At the ML-r2SCAN meta-GGA level, Rb3PbRu4O12 [R3] shows an enthalpy of formation of -1.3 eV/atom.
At the ML-RPBE level, a (010) slab of monoclinic HoNbO4 [P2/c] shows an E_ads(O) from RPBE of 3.0 eV.
At the ML-r2SCAN meta-GGA level, monoclinic Sr2MgIrO6 [P2_1/m] shows an effective mass of a hole (m*h) of 3.1 m0.
At the ML-r²SCAN, quasi-harmonic to first order level, Ba4GeN4 [P-1] shows a r2SCAN-calculated average linear thermal expansivity at room temperature of 13 ppm/K.
According to ML-r2SCAN meta-GGA, a (33-1) slab of monoclinic NaZnCl3 [C2/c] has a surface energy σ of 0.2 J/m2.
At the ML-HSE06 hybrid DFT level, a (2-1-14) slab of trigonal LiTlHgF6 [P-31c] (from the bulk band edges) shows an ionisation energy of 9.6 eV.
At the ML-r2SCAN meta-GGA level, triclinic Ca23InPaW7O48 [P-1] shows a shear modulus μ of 69 GPa.
At the ML-r2SCAN meta-GGA level, a (10-13) slab of hexagonal LaFe3Ga2 [P6/mmm] shows an electron work function of 3.6 eV.
According to ML-r²SCANh, monoclinic La2SbTa3O12 [P2_1] has an estimated Eg of 4.0 eV.
At the ML-BEEF-vdW, on RPBE's structures level, the (116) surface of Pd7InGe2 [I4/mmm] shows a BEEF-vdW adsorption energy of OOH of 3.6 eV.
At the ML-HSE06 hybrid DFT level, cubic Ga2PdSn [Fm-3m] shows an estimated Eg of 0.0 eV.
At the ML-r2SCAN meta-GGA level, trigonal SrCaZn2Si2 [P-3m1] shows an enthalpy of formation of -0.5 eV/atom.
At the ML-r2SCAN meta-GGA level, amorphous silicon aluminum lanthanum oxynitride (Si0.6Al0.29La0.11O1.158N0.428) (remark: a learned potential made the glass) shows a formation energy of -2.5 eV/atom.
At the ML-r²SCAN with HSE06 band edges level, Br_O in tetragonal La2O2Te [I4/mmm] (remark: further charges may be stable) shows a (0/−1) thermodynamic transition level above the valence band edge of 2.8 eV.
According to ML-r2SCAN meta-GGA, triclinic Y7LuO12 [P1] has an αV/3 at room temperature of 7 ppm/K.
According to ML-r²SCAN on a learned potential's paths, V_Zn migration in orthorhombic Zn3WN4 [Pmn2_1] (ion charge: 2, path: the easiest) has an activation energy for migration of 1.2 eV.
At the ML-r2SCAN meta-GGA level, a (011) slab of orthorhombic Na4LiTl [Fmmm] shows an electron work function of 2.6 eV.
At the ML-r²SCAN with HSE06 band edges level, the RhO2/AlN(000-1) interface (remark: this method failed a lab check) shows an electron barrier height of 4.1 eV.
According to ML-r²SCAN+U, tetragonal Li4Mn8Fe3AlO16 [P-4m2] has a shear modulus μ of 36 GPa.
At the ML-r2SCAN meta-GGA level, Pt2Zn4GaIr [P-6m2] shows a plasma energy of 5.8 eV.
According to ML-HSE06 hybrid DFT, triclinic Sr4Hf3GeO12 [P-1] has an estimated Eg of 6.1 eV.
According to ML-r²SCAN+rVV10 with HSE06 band edges, Pb(111) on InTaO4(−111) (wolframite structure) has an electron barrier height of 1.9 eV.
At the ML model of the study of a defect (r²SCAN, against HSE06's band edges) level, Ti_Ba in monoclinic Ba6Mn5O13 [C2] (remark: further charges may be stable) shows a mid-gap defect formation energy in the most favourable chemical-potential limit of 2.5 eV.
According to ML-r²SCAN+rVV10, amorphous Te0.4Se0.34Ge0.16Si0.1 (remark: a learned potential made the glass) has a formation energy of -0.1 eV/atom.
According to ML-r2SCAN meta-GGA, triclinic SrAs2S4 [P1] has a K0 of 21 GPa.
At the ML-r²SCAN with HSE06 band edges level, the PtAl2/AlP(110) interface (remark: this method failed a lab check) shows an electron barrier height of 0.8 eV.
At the ML-r2SCAN meta-GGA level, MnFe2Co4Ge [Pmm2] shows an estimated Eg of 0.0 eV.
According to ML-r²SCAN+rVV10, Cd(0001) on CaF2(111) (fluorite structure) (remark: this method failed a lab check) has a work of interfacial separation per unit area of 0.3 J/m2.
At the ML-r2SCAN meta-GGA level, YTc5O12 [P1] shows an average electron effective mass of 7 m0.
At the ML-r2SCAN meta-GGA level, NaLiB2O4 [P21/c] shows an average electron effective mass of 0.6 m0.
According to ML-r²SCAN+rVV10, the ZrNCl monolayer/As(0001) interface has an unrelaxed interfacial cleavage energy of 0.2 J/m2.
At the ML-r²SCAN+rVV10 level, amorphous Hf0.51Lu0.28La0.21O1.76 (remark: a learned potential made the glass) shows a formation energy of -3.8 eV/atom.